Neural-network predictions:

largely disordered MgW in contact with a-Al2O3, with 2 O/nm² at the interface | ML-r²SCAN (remark: a learned potential made the glass) | rigid work of separation 3.0 J m-2
In0.5625Ga0.4375As/InAs0.4375P0.5625 on Hg0.25Zn0.75Te(001) | ML-HSE06 with spin–orbit coupling (remark: this method failed a lab check) | E_v(In0.5625Ga0.4375As) - E_v(InAs0.4375P0.5625) 0.3 eV